Machine-learning estimates, not calculations

[ML-predicted HSE06] polar orthorhombic HfO2, complex of aluminum substituting for hafnium and a barium atom occupying a hafnium site (remark: shallow levels aren't counted): -1/-3 thermodynamic level (from VBM) = 2.1 eV